Estimates, from a fitted model

For each compound: ML-estimated shear modulus μ [GPa]; ML-estimated Debye θ [K]; ML-estimated formation energy [eV per atom]; ML-estimated thermal conductivity k [W m⁻¹ K⁻¹]
CsHf₁.₂₃W₀.₇₇O₆: 53, 321, -2.89, 1.69
SrCuSn: 27.3, 242, -0.42, 20.5
FSn₂: 15.8, 193, -1.09, 24.4
Ta₀.₈₃Pb₀.₁₇: 67, 238, 0.00, 12.0
Nd₂Ta: 21.9, 173, 0.07, 8.5
Al₄Ni₃: 89, 569, -0.59, 73
CeCu₂.₂Si₀.₀₆Ge₁.₉₄: 52, 316, -0.53, 15.0
Dy₁₂Ti₃SiTe₁₂O₁₄: 30.3, 238, -2.67, 1.37
In₄Cu₂Se₇: 19.3, 205, -0.56, 2.87
Ba0.92Ni4Sb3.13Sn8.87: 40.4, 258, -0.33, 18.5
Pt5S4: 59, 281, -0.36, 17.0
TiNiSb₀.₆₂Sn₀.₃₈: 60, 361, -0.58, 5.3
AsH₅: 4.29, 209, 0.14, 3.50
NbC₀.₂₈₉₂Si₀.₆₇₄₈: 115, 495, -0.64, 21.5
Ta0.6Mo0.4C0.994: 204, 617, -0.49, 26.8
MgAg₀.₉₄₅₇Au₀.₀₁₉₃Cs₀.₀₀₅Sb₀.₉₉: 22.8, 218, -0.28, 3.12